# Properties predicted by machine learning for real and hypothetical materials

When the Ge/GaPSb (Sb content 68.75%) interface, strained to Si (001) is calculated with ML-HSE06 with spin–orbit coupling (remark: this method failed a lab check), the hole barrier from the first layer into the second is -0.14 eV.
We ran ML-HSE06 with spin–orbit coupling on the Hg0.1875Zn0.8125S0.25Se0.75/SiSn (Sn content 34.375%) interface, strained to Si0.78125Ge0.21875 (001) (remark: this method failed a lab check) and found that its hole barrier from the first layer into the second is -1.19 eV.
We ran ML-HSE06 with spin–orbit coupling on Al0.125Ga0.875As0.375P0.625/GaAs on InP(110) (remark: this method failed a lab check) and found that its hole barrier from the first layer into the second is -0.20 eV.
When Zn0.4375Cd0.5625Se/GaP on InP(001) is calculated with ML-HSE06 with spin–orbit coupling (remark: this method failed a lab check), the hole barrier from the first layer into the second is -0.69 eV.